Predictions of a model fitted to DFT for known or invented materials (not calculations)

When I4/mmm Hf3Te2(001) on P21/c As2Se3(010) is calculated with ML-r2SCAN+rVV10 with HSE06 band edges (remark: this method failed a lab check), the electron barrier is 0.8 eV.